Neural-network predictions for known or invented materials.

When tetragonal Pd2Ag2Zn (001) [I4/mmm, tetragonal] is calculated with ML-RPBE, the nitrogen adsorption energy calculated with the RPBE functional is 2.29 eV.

When orthorhombic LaMg7Sc22Co5Ir8 (010) [Immm, orthorhombic] is calculated with an ML model of the study of adsorption in HSE06+D4 (starting from r²SCAN's structures), the HCOO adsorption energy (HSE06+D4) is -3.88 eV.